{"formula": "M-fergusonite erbium orthoniobate", "case": "temperature: 300 K", "xc": "ML-r2SCAN", "isotopically pure lattice thermal conductivity [W/mK]": 5.0}
{"formula": "CaBe₇Zn₂Te₁₀", "sg": "C2/c", "case": "temperature: 300", "xc": "ML-r²SCAN+rVV10", "directionally averaged lattice thermal conductivity κl at 300 K for a monoisotopic composition (Peierls–Boltzmann equation, r2SCAN) [W/mK]": 4.2}
{"formula": "TiSnSe₃", "sg": "Pnma", "case": "temperature: 300 K", "xc": "ML-r²SCAN+rVV10", "isotopically pure lattice thermal conductivity [W/mK]": 1.25}
{"formula": "ordered SnSe₀.₅S₁.₅", "sg": "P2₁/c", "xc": "ML-r²SCAN+rVV10", "directionally averaged lattice thermal conductivity κl at 300 K for a monoisotopic composition (Peierls–Boltzmann equation, r2SCAN) [W/mK]": 4.5}
{"formula": "Al₂B₂Sb₂As₅", "sg": "Pnma", "case": "temperature: 300 K", "xc": "ML-r²SCAN+rVV10", "isotopically pure lattice thermal conductivity [W/mK]": 13.8}
{"formula": "GeSi4Br2", "sg": "P-3m1", "case": "at 300 K", "xc": "ML-r2SCAN", "isotopically pure lattice thermal conductivity [W/mK]": 12.8}
{"formula": "Mg₄Sc₅In₃S₁₆", "sg": "P2", "xc": "ML-r²SCAN+rVV10", "directionally averaged lattice thermal conductivity κl at 300 K for a monoisotopic composition (Peierls–Boltzmann equation, r2SCAN) [W/mK]": 3.8}
{"formula": "Ag3Ga(BO3)2", "sg": "P-1", "case": "at 300 K", "xc": "ML-r2SCAN", "isotopically pure lattice thermal conductivity [W/mK]": 1.21}